{"formula": "Ni(100)–1L-PbI₂ interface", "xc": "ML-r2SCAN+rVV10 with HSE06 band edges", "remark": "this method failed a lab check", "electron barrier [eV]": 1.00}
{"formula": "rhombohedral KLaTe₂(10-14)/cubic SrS(100) junction", "xc": "ML-r2SCAN+rVV10", "remark": "this method failed a lab check", "work of separation [J/m²]": 0.61}
{"formula": "SmB₂C₂", "sg": "P4/mbm, tetragonal", "xc": "ML-r2SCAN", "phonon-limited resistivity at 300 K [μΩ cm]": 16.1}
{"formula": "SrPdTeO₆", "sg": "P312, trigonal", "case": "(0001) surface plane", "xc": "ML-r2SCAN", "ionization energy [eV]": 3.99}
{"formula": "magnesium selenate", "sg": "Cmcm, orthorhombic", "case": "substitutional Cl impurity at the O site", "xc": "ML-r2SCAN with HSE06 band edges", "remark": "further charges may be stable", "transition level above valence band (+1/0) [eV]": 2.77}
{"formula": "β-Al1.25In0.25Ga0.5O3/β-Al1.5In0.25Ga0.25O3 on β-Al1.25Ga0.75O3(001)", "xc": "an ML model of a dielectric-dependent hybrid + SOC", "remark": "this method failed a lab check", "hole barrier from the first layer into the second [eV]": 0.08}
{"formula": "Si(100) covered by ZrNi, with segregated Te", "xc": "ML-r2SCAN with HSE06 band edges", "remark": "this method failed a lab check", "electron barrier [eV]": 0.29}
{"formula": "Ca₃Pd₆In₂", "sg": "P6₁22, hexagonal", "case": "(0001) surface plane", "xc": "ML-r2SCAN", "work function [eV]": 3.29}
{"formula": "rhombohedral Sb(0001)/orthorhombic Sb₂Se₃(100)", "xc": "ML-r2SCAN+rVV10 with HSE06 band edges", "remark": "this method failed a lab check", "electron barrier [eV]": 0.20}
{"formula": "KNb₀.₅Ta₀.₅O₃/BaTiO₃, coherently strained to (001)-oriented Sr₀.₅Pb₀.₅HfO₃", "xc": "an ML model of a dielectric-dependent hybrid + SOC", "remark": "this method failed a lab check", "electron barrier from the first layer into the second [eV]": 0.08}
{"formula": "Bi3W on amorphous Al2O3", "xc": "ML-r2SCAN", "remark": "a learned potential made the glass", "unrelaxed work of separation [J/m²]": 0.19}
{"formula": "YFeWO₆", "sg": "Pna2₁, orthorhombic", "xc": "ML-r2SCAN+U", "remark": "without LO-TO splitting", "highest zone-center phonon [cm⁻¹]": 860}
{"formula": "a-Y-B-O-N (cation ratio Y:B = 63:37, N/(N+O) = 0.36)", "xc": "ML-r2SCAN", "remark": "a learned potential made the glass", "static dielectric constant": 15.8}
{"formula": "double-layer FeAuP₂Se₆", "xc": "ML-r2SCAN+rVV10", "remark": "this method failed a lab check", "work of separation [J/m²]": 0.274}
{"formula": "NOTT-400 (C₁₆H₈O₁₀Sc₂)", "case": "H vacancy", "xc": "ML-r2SCAN with HSE06 band edges", "remark": "further charges may be stable", "transition level above valence band (0/-1) [eV]": 3.39}
{"formula": "magnesium dititanate", "sg": "P-1, triclinic", "xc": "ML-r2SCANh", "remark": "without LO-TO splitting", "highest zone-center phonon [cm⁻¹]": 842}